Values estimated by a neural network.

At the ML-r2SCAN level, V<sub>2</sub>Ga<sub>5</sub>/GaN(000-1) shows an interfacial energy γ of 1.39 J/m2.
According to ML-r2SCAN, CaBi2 on N-terminated diamond(110) has an interfacial energy γ of 4.67 J/m2.
According to ML-r2SCAN, CaPb<sub>3</sub>/H-terminated diamond(001) has an interfacial energy γ of 0.54 J/m2.
At the ML-r2SCAN level, ScB<sub>12</sub>/GaSb(001) shows an interfacial energy γ of 1.44 J/m2.
According to ML-r2SCAN, Ni<sub>2</sub>Si/InAlP<sub>2</sub>(001) has an interfacial energy γ of 1.29 J/m2.
According to ML-r2SCAN, TaSi<sub>2</sub>/InGaAs<sub>2</sub>(001) has an interfacial energy γ of 1.53 J/m2.
According to ML-r2SCAN, Mo3Si on CdZnTe2(001) has an interfacial energy γ of 1.64 J/m2.
At the ML-r2SCAN level, ScPd<sub>3</sub>/diamond(001) shows an interfacial energy γ of 4.20 J/m2.
At the ML-r2SCAN level, V<sub>2</sub>AlC/AlSb(110) shows an interfacial energy γ of 1.19 J/m2.
According to ML-r2SCAN, Ti<sub>4</sub>P<sub>3</sub>/Ge(111) has an interfacial energy γ of 1.05 J/m2.
At the ML-r2SCAN level, Ca/Ga<sub>2</sub>AsSb(110) shows an interfacial energy γ of -2.99 J/m2.
At the ML-r2SCAN level, HfIr<sub>3</sub>/AlGaN<sub>2</sub>(000-1) shows an interfacial energy γ of 1.75 J/m2.
At the ML-r2SCAN level, Pt<sub>2</sub>Si/Ge(110) shows an interfacial energy γ of 0.59 J/m2.
At the ML-r2SCAN level, Bi/CdS(0001) shows an interfacial energy γ of 0.47 J/m2.
According to ML-r2SCAN, YCu<sub>2</sub>/SiGe(110) has an interfacial energy γ of -0.47 J/m2.
According to ML-r2SCAN, Lu<sub>3</sub>Si<sub>5</sub>/GaAs(110) has an interfacial energy γ of 0.03 J/m2.
According to ML-r2SCAN, Nb3Pb on GaSb(110) has an interfacial energy γ of 0.56 J/m2.
According to ML-r2SCAN, ReSi/CdSe(000-1) has an interfacial energy γ of 1.52 J/m2.
At the ML-r2SCAN level, ScRh/BP(001) shows an interfacial energy γ of 0.83 J/m2.
At the ML-r2SCAN level, VPt/Si(001), with interfacial As shows an interfacial energy γ of 0.39 J/m2.
According to ML-r2SCAN, ZrC on Si(001) has an interfacial energy γ of 1.11 J/m2.
At the ML-r2SCAN level, Sm on Ga2AsP(001) shows an interfacial energy γ of -3.49 J/m2.
At the ML-r2SCAN level, NbS/GaN(0001) shows an interfacial energy γ of 0.95 J/m2.
At the ML-r2SCAN level, LaSn<sub>3</sub>/InAlAs<sub>2</sub>(110) shows an interfacial energy γ of 0.17 J/m2.
At the ML-r2SCAN level, Ti<sub>5</sub>Sn<sub>3</sub>/c-BN(110) shows an interfacial energy γ of 2.52 J/m2.
At the ML-r2SCAN level, ScIr<sub>2</sub>/Ge(111) shows an interfacial energy γ of 0.25 J/m2.
At the ML-r2SCAN level, CaSi/BeTe(110) shows an interfacial energy γ of -0.97 J/m2.
According to ML-r2SCAN, TiIr/AlSb(001) has an interfacial energy γ of 0.64 J/m2.
At the ML-r2SCAN level, ZrIr<sub>2</sub>/InGaP<sub>2</sub>(001) shows an interfacial energy γ of 0.35 J/m2.
According to ML-r2SCAN, Na on AlP(001) has an interfacial energy γ of 0.04 J/m2.
At the ML-r2SCAN level, Hf/InGaP<sub>2</sub>(001) shows an interfacial energy γ of -1.38 J/m2.
At the ML-r2SCAN level, MgRh/6H-SiC(000-1) shows an interfacial energy γ of 1.15 J/m2.